Surrogate-model predictions

Crystal	Symmetry	System	Method	Result
zincblende SiGe	-	chromium on the germanium site paired with tin on the germanium site (Cr_Ge–Sn_Ge), an ordered alloy	ML-predicted hybrid DFT (HSE06)	binding energy Eb for (Cr_Ge–Sn_Ge)^0 from Cr_Ge^0 + Sn_Ge^0 (energy released on pairing) 0.08 eV
m-HfO2	-	tellurium on the oxygen site paired with the potassium interstitial (Te_O–K_i)	surrogate hybrid DFT (HSE06)	binding energy Eb for (Te_O–K_i)^1+ from Te_O^0 + K_i^1+ (energy released on pairing) 0.29 eV
2H-MoS2	P6_3/mmc	sodium on the molybdenum site paired with selenium on the sulfur site (Na_Mo–Se_S)	ML-estimated hybrid DFT (HSE06)	binding energy Eb for Fermi level at the conduction band minimum (energy released on pairing) -0.06 eV
ZnTe	F-43m	Sr on Zn's site next to interstitial N	surrogate hybrid DFT (HSE06)	binding energy Eb for (Sr_Zn–N_i)^1+ from Sr_Zn^0 + N_i^1+ (energy released on pairing) 0.32 eV